The numbers that follow are not calculations or measurements: all are machine-learned estimates of what the specified method would give. Some random noise has been added.

The binding energy (cost of moving the two defects far apart, all species neutral) that surrogate HSE06 assigns to the P-on-O substitution as a nearest neighbour of the C-on-O substitution in MgO (Fm-3m) is about 1.3 eV.
In the surrogate HSE06 description of Ca substituting for Ga next to a single Ta interstitial in GaAs (F-43m), the defect-pair binding energy (all species neutral, positive for attraction) is about 2.2 eV.
Using surrogate HSE06, we find that the binding energy (drop in energy from two distant neutral defects to one neutral pair) for a single Na interstitial next to interstitial Pt in rutile GeO2 is about 0.5 eV.
In surrogate HSE06, the binding energy (separated minus paired, all defects neutral) associated with W occupying one Te site paired with the Ru_Te substitutional defect at nearest-neighbour distance in monolayer MoTe2 is 0.7 eV.
What does surrogate HSE06 give for the neutral binding energy (referenced to the two isolated neutral defects, positive if pairing is favoured) of Au at an interstitial site as a nearest neighbour of Sc at a site normally held by Al in AlAs (F-43m)? 0.7 eV.
When one Nb atom in an interstitial position directly beside one P atom in place of a host O atom in wurtzite ZnO (remark: all defects neutral) is treated with surrogate HSE06, the defect-defect binding energy is 2.4 eV.
